Neural-network predictions for possibly hypothetical materials:

Within ML-r2SCAN, ScHoO$_4$ [P2$_1$/c, no. 14] (remark: without LO-TO splitting) is found to have a highest phonon wavenumber at q = 0 (without LO–TO splitting) of 907 1/cm.
Within ML-r2SCAN, BaSi(PO$_4$)$_2$(001) [C2/m, no. 12] (from the bulk band edges) is found to have an E$_{vac}$ − E$_{VBM}$ of 3.99 eV.